NaLi11Ag6BiSb5 in P-4m2, #115 / ML-DFT-r2SCAN / high-frequency dielectric constant ε∞ (r2SCAN): 13.1
CsGaO2 in Fd-3m, #227 / ML-DFT-r2SCAN / electronic part of the relative permittivity (εel): 3.27
LaHg3PSe3 in R3m, #160 / ML-DFT-r2SCAN / high-frequency dielectric constant ε∞ (r2SCAN): 10.5
NaFeZrS3 in P2 / ML-DFT-r2SCAN / high-frequency dielectric constant ε∞ (r2SCAN): 10.6